Output of a DFT surrogate:

non-crystalline Al–P (56 at.% Al and 44 at.% P) by ML-r2SCAN with HSE06's shift (remark: a learned potential made the glass; this method failed a lab check) → estimated Tauc gap 2.3 eV
Ba10Sr2Ca3Y3Al3O24 in Pnma, (010) surface, from the bulk band edges by ML-HSE06 → ionization energy 3.8 eV
IrBi3(211) surface in Im-3 by ML-r2SCAN+rVV10 → surface energy 1.0 J/m²
C8H12I2N4Se2 in P-1 by ML-HSE06 → estimated band gap 2.9 eV
non-crystalline tellurium oxynitride (TeO1.825N0.117) by ML-r2SCAN with HSE06's shift (remark: a learned potential made the glass; this method failed a lab check) → estimated Tauc gap 3.4 eV
amorphous Ta79Cu11Ga10 oxide by ML-r2SCAN+rVV10 (remark: a learned potential made the glass) → formation energy -2.8 eV/atom
ZrTiAl in P6_3/mmc, vacancy-mediated Al self-diffusion, path: the easiest by ML-r2SCAN on a learned potential's paths → migration barrier 1.5 eV
amorphous Si65Ta30Ti5 oxide by an ML model of a learned potential → density 3.7 g/cm³
BaZr4Bi6PtO19 in P4/mbm by ML-r²SCAN → electron effective mass 0.5 electron masses
ZnO(0001)B with a Li(111) overlayer, coincidence cell 2 by ML-r2SCAN+rVV10 (remark: this method failed a lab check) → work of separation 2.9 J/m²
SrMgTl4Hg3Se11 in Pnma by ML-r2SCAN+rVV10 → bulk modulus 35 GPa
AcPa3O8(01-18) surface in R-3m by ML-r²SCAN → work function 2.2 eV
Ba3NdInO6 in R-3c by ML-HSE06 → formation energy -2.6 eV per atom
Pa2PuO6 in P-3m1 by ML-r²SCAN → bulk modulus 196 GPa
triclinic CaGe2O5, O vacancy (VO), growth conditions most conducive to defect formation by ML-r2SCAN with HSE06 band edges (remark: further charges may be stable) → formation energy with Fermi level in mid gap 0.7 eV
Hf(0001) on BaO-ended BaZrO3(001) (cubic perovskite structure) by ML-r2SCAN+rVV10 with HSE06 band edges → electron barrier 0.5 eV
Rh(001) on a TiSi(110) (FeB structure) substrate by ML-r2SCAN+rVV10 (remark: this method failed a lab check) → work of separation 4.9 J/m²
amorphous Si29B17Se54 by ML-r2SCAN with HSE06's shift (remark: a learned potential made the glass; this method failed a lab check) → estimated Tauc gap 2.3 eV
Cs2Sr3Ti4O11F2 in Fmm2 by ML-HSE06 → electronic permittivity 3.8
K2CdGeSe2S2 in Cc, neutral S vacancy (VS), μ_S at the S-rich limit by ML-r²SCAN → formation energy 1.9 eV
K2Rb2Ni3H10 in Cmce, 300 K by ML-r²SCAN → isotopically pure lattice thermal conductivity 2.0 W/(m K)
HfNb3C4 in C2/m by ML-r²SCAN → phonon-limited resistivity at 300 K 27 μΩ cm
MgMo2Si2 in P4/mbm by ML-r²SCAN → plasma energy in r2SCAN 1.7 eV
a-Sn0.5Y0.5O1.07N0.46 in contact with GaN by ML-r2SCAN with hybrid band edges (remark: a learned potential made the glass; this method failed a lab check) → electron barrier -0.4 eV
Au(111)–1L-HfS2 interface by ML-r2SCAN+rVV10 with HSE06 band edges (remark: this method failed a lab check) → electron barrier 0.3 eV
LuIn3Al8P12 in P1 by ML-GGA-PBEsol → shear modulus 36 GPa
Al0.0625Ga0.9375As0.5625Sb0.4375/Zn0.125Cd0.6875Mg0.1875Se heterojunction grown on InP(001) by ML-HSE06 + spin-orbit coupling (remark: this method failed a lab check) → hole barrier from the first layer into the second 1.3 eV
amorphous Sc56Si24Ta20 oxynitride with 14% N by an ML model of a learned potential → density 4.6 g/cm³
Ta2Os4AuSn in P4/mmm, (113) surface by ML-r²SCAN → surface energy 2.3 J/m²
ZnV2O6 (zinc metavanadate) in C2/m, vacancy-mediated Zn self-diffusion, ion charge: 2, path: the easiest by ML-r2SCAN on a learned potential's paths → migration barrier 0.7 eV
La3Ir2Zn9 in Immm by ML-r²SCAN → plasma frequency 3.3 eV
Pm-3m YZn(110) on P63/mmc AlTi4N3(0001) by ML-r2SCAN+rVV10 (remark: this method failed a lab check) → work of separation 3.4 J/m²